These calculated values have been blurred a little, so none is exact.

In this work, the (1+/0) CTL below the CBM for the Zr(Si)-V(Si) associate in low quartz (silicon(IV) oxide) (remark: a lower state of Zr_Si–v_Si(+1) may be missing; Zr_Si–v_Si can rearrange into a lower defect) at the approximate HSE06 hybrid DFT level is 6.9 eV.
If you need the (0/1-) CTL below the CBM for the Sc(Hf)-V(O) associate in hafnium zirconate (Pc, No. 7, an ordered alloy), approximate HSE06 hybrid DFT gives 1.5 eV.
Approximate HSE06 hybrid DFT predicts the (1-/2-) CTL below the CBM for the Zr(Hf)-V(O) associate in hafnium(IV) oxide (Pca2_1, No. 29) to be 0.8 eV.
Within approximate HSE06 hybrid DFT, the (0/1-) CTL below the CBM for the Nb(Mo)-V(Mo) associate in 2H-moly disulfide (P6_3/mmc, No. 194) comes to about 1.24 eV.
Here the (1+/1-) CTL below the CBM for the V(Ge)-F(i) associate in zincblende SiGe (F-43m, No. 216, an ordered alloy) (remark: v_Ge–F_i(+1) can rearrange into a lower defect; v_Ge–F_i can rearrange into a lower defect) is given by approximate HSE06 hybrid DFT as about 1.71 eV.
The (0/1-) CTL below the CBM that approximate HSE06 hybrid DFT assigns to the Hf(Ga)-Li(Ga) associate in monoclinic gallium sesquioxide is 3.28 eV.
In this work, the (3-/4-) CTL below the CBM for Li on Ga's site next to Li on Ga's site in wurtzite GaN (P63mc) (remark: Li_Ga–Li_Ga(-4) may not be converged) at the approximate HSE06 hybrid DFT level is 0.3 eV.
Result for B on Si's site next to N on O's site in HfSiO4 (I41/amd) (remark: B_Si–N_O(+4) has rearranged away from the named sites), approximate HSE06 hybrid DFT level, (4+/3+) CTL below the CBM: 6.29 eV.
Going by approximate HSE06 hybrid DFT, the (0/1-) CTL below the CBM for the C(Si)-Li(i) associate in α-quartz silicon(IV) oxide (P3_221, No. 154) (remark: C_Si–Li_i can rearrange into a lower defect) should be 1.78 eV.
We consider the V(O)-V(O) associate in α-quartz germanium(IV) oxide (P3_121, No. 152) (remark: at or just beyond a band edge in HSE06), for which the approximate HSE06 hybrid DFT (1-/2-) CTL below the CBM is about -0.02 eV.
The approximate HSE06 hybrid DFT functional places the (6+/4+) CTL below the CBM for the N(O)-Ta(Hf) associate in hafnium zirconate (Pc, No. 7, an ordered alloy) (remark: the host may rearrange around N_O–Ta_Hf(+6); N_O–Ta_Hf(+6) may not be converged) at about 4.2 eV.
The approximate HSE06 hybrid DFT data give the (2+/0) CTL below the CBM for the S(As)-H(i) associate in cubic gallium monoarsenide as about 1.4 eV.
What does approximate HSE06 hybrid DFT give for the (1+/0) CTL below the CBM of the B(Al)-Y(Al) associate in w-aluminium nitride? about 4.79 eV.
For a system consisting of the point defect N(O) in β-gallium sesquioxide (C2/m, No. 12), the approximate HSE06 hybrid DFT (4+/2+) CTL below the CBM is about 3.11 eV.
